Surrogate-model predictions

Q: What does estimated HSE06 give for the C(As)–N(As) center in CuAu-I ordered In0.5Ga0.5As in P-4m2 (an ordered alloy)?
A: The binding energy (positive if they attract) (Fermi level at mid-gap) is -0.19 eV.

Q: What does surrogate HSE06 give for the complex formed by Sr on the Zr site and a vanadium interstitial defect in monoclinic ZrO2 in P21/c?
A: The binding energy (positive if they attract) (Sr_Zr(-2) + vanadium_i(+3) → Sr_Zr–vanadium_i(+1)) is 1.67 eV.

Task: estimate the ML-predicted HSE06 result for the Ca(Ga)–Ti(Ga) center in monoclinic InGaZnO4 in P2/m (an ordered alloy).
Answer: binding energy (positive if they attract) (Ca_Ga(-1) + Ti_Ga(+1) → Ca_Ga–Ti_Ga(0)) 0.52 eV

Q: What does ML-predicted HSE06 give for the Cl(C)–Co(i) center in cubic diamond (C)?
A: The binding energy (positive if they attract) (Fermi level at mid-gap) is 0.96 eV.